Machine-learning estimates (not calculations)

Ba$_3$Y$_2$O$_3$(InO$_3$)$_2$ (P$\bar{3}$m1, trigonal) by ML-r²SCAN -> clamped-ion permittivity ε$_∞$ computed with the r2SCAN functional 4.00